At the ML-r2SCAN level, Mg₅Fe₂Au in R3̄m shows a plasma frequency of 4.20 eV.